Estimates, from a fitted model

Product: Co$_2$YbGe$_2$
ML-estimated tensile modulus: 151 GPa

Short answer: ML-estimated Young's modulus of Ga$_4$SrSe$_7$ is 57 GPa.